Task: estimate the ML-r2SCAN+rVV10 result for amorphous Se0.38Sb0.32S0.16Te0.14 (remark: a learned potential made the glass).
Answer: energy of formation from the elements -0.11 eV atom⁻¹

Task: estimate the ML-r2SCAN+rVV10 result for amorphous Si0.42Ca0.3B0.16Ti0.12O1.62 (remark: a learned potential made the glass).
Answer: energy of formation from the elements -3.08 eV atom⁻¹

Task: estimate the ML-r2SCAN+rVV10 result for amorphous Al45Ti32Hf23 oxide (remark: a learned potential made the glass).
Answer: energy of formation from the elements -3.38 eV atom⁻¹

Task: estimate the ML-r2SCAN+rVV10 result for amorphous Si55Al32La13 oxynitride with 29% N (remark: a learned potential made the glass).
Answer: energy of formation from the elements -2.56 eV atom⁻¹

Task: estimate the ML-DFT-r2SCAN result for Fe0.76Co0.12B0.12 glass (remark: a learned potential made the glass).
Answer: energy of formation from the elements 0.06 eV atom⁻¹

Q: What does ML-r2SCAN+rVV10 give for amorphous As0.43S0.35Se0.22 (remark: a learned potential made the glass)?
A: The energy of formation from the elements is -0.04 eV atom⁻¹.

Task: estimate the ML-r2SCAN+rVV10 result for amorphous Hf81Si13Zr6 oxynitride with 50% N (remark: a learned potential made the glass).
Answer: energy of formation from the elements -2.60 eV atom⁻¹

Q: What does ML-r2SCAN+rVV10 give for amorphous S0.62Te0.22Ge0.16 (remark: a learned potential made the glass)?
A: The energy of formation from the elements is -0.07 eV atom⁻¹.

Task: estimate the ML-r2SCAN+rVV10 result for amorphous Si67Cu33 oxynitride with 68% N (remark: a learned potential made the glass).
Answer: energy of formation from the elements -1.32 eV atom⁻¹

Task: estimate the ML-r2SCAN+rVV10 result for amorphous Si0.69B0.17K0.14O1.7 (remark: a learned potential made the glass).
Answer: energy of formation from the elements -2.85 eV atom⁻¹

Q: What does ML-r2SCAN+rVV10 give for amorphous Te0.8P0.14Hf0.06O2.07 (remark: a learned potential made the glass)?
A: The energy of formation from the elements is -1.43 eV atom⁻¹.

Task: estimate the ML-r2SCAN+rVV10 result for amorphous Nb0.49Ti0.38W0.07Si0.06O2.31 (remark: a learned potential made the glass).
Answer: energy of formation from the elements -2.95 eV atom⁻¹

Task: estimate the ML-r2SCAN+rVV10 result for amorphous Al0.5H0.29B0.21 (2.183 g/cm3) (remark: a learned potential made the glass).
Answer: energy of formation from the elements 0.07 eV atom⁻¹

Task: estimate the ML-r2SCAN+rVV10 result for amorphous Al40Sn32Ca28 oxide (remark: a learned potential made the glass).
Answer: energy of formation from the elements -2.69 eV atom⁻¹

Q: What does ML-r2SCAN+rVV10 give for amorphous La0.73Hf0.12Si0.08Y0.07O1.6 (remark: a learned potential made the glass)?
A: The energy of formation from the elements is -3.70 eV atom⁻¹.

Q: What does ML-r2SCAN+rVV10 give for amorphous aluminum oxynitride (N/(N+O) = 0.73) (remark: a learned potential made the glass)?
A: The energy of formation from the elements is -1.82 eV atom⁻¹.